A fitted model's guesses for possibly hypothetical materials (not calculations).

With ML-DFT-HSE06, we obtain for KCr3Mo2O8F5 (space group C2/m) a predicted band gap of 2.7 eV.

With ML-DFT-r2SCAN, we obtain for Rb2PdF4 (space group P-3m1) an electronic permittivity of 2.3.

Calculations on crystalline Nb3Ta on top of a-Al2O3 with ML-DFT-r2SCAN (remark: a learned potential made the glass) yield a unrelaxed work of separation of 3.1 J/m².

With ML-r2SCAN+U, we obtain for Sr3ScNb2Ga9 (space group P-3m1) a bulk modulus of 71 GPa.

Calculations on the (510) surface of Ge2O3Se (space group Ima2) with ML-r2SCAN+rVV10 yield a surface energy of 0.8 J/m².

With ML-r2SCAN with HSE06's shift, we obtain for Te62S38 glass (remark: a learned potential made the glass; this method failed a lab check) a predicted Tauc gap of 0.6 eV.

With ML-r2SCAN with HSE06 band edges, we obtain for Se vacancy in IrPSe (space group P213) (remark: further charges may be stable) a transition level above valence band (0/-1) of 1.8 eV.

With ML-r2SCAN+rVV10 with HSE06 band edges, we obtain for Zn(0001) deposited on wurtzite-structured BeO(10−10) an electron barrier of 4.9 eV.

With ML-r2SCAN+D4, we obtain for BiIn2Se3 (space group P-3m1) a bulk modulus of 43 GPa.

With ML-r2SCAN with HSE06 band edges, we obtain for an O self-interstitial (O_i) in CaMn(HoO3)2 (space group R-3) (remark: further charges may be stable; 4f levels left out) a transition level above valence band (0/-1) of 2.4 eV.

Calculations on (GeO2)0.81(In2O3)0.19 glass with ML-r2SCAN with HSE06's shift (remark: a learned potential made the glass; this method failed a lab check) yield a predicted Tauc gap of 3.3 eV.

With an ML model of a learned potential, we obtain for amorphous Y58Si42 oxide a density of 4.1 g/cm³.